Output of a DFT surrogate for known or invented materials (not calculations).

Formula & Space group & Method & Average electron effective mass [m_0] \\
\hline
rhombohedral MoMnCr$_2$O$_6$ & R3, rhombohedral & ML-r2SCAN+U & 5 \\
monoclinic MoOBr$_2$ & C2/c, monoclinic & ML-r2SCAN & 1.4 \\